Machine-learning estimates, not calculations

I4/mcm TiSb2(110) on Fddd TiSi2(111)
functional: surrogate r²SCAN+rVV10
work of separation: 1.98 J/m²

film of C2/m Ni3Sn4(100) on Fm-3m PbTe(100)
functional: surrogate r²SCAN+rVV10
remark: this method failed a lab check: work of separation
work of separation: 1.32 J/m²